Al5MnRu4 (P4/mmm, tetragonal) / ML-r2SCAN / K/μ 1.67
C6H6AgClO4 (Cmcm, orthorhombic) / ML-r2SCAN / K/μ 2.73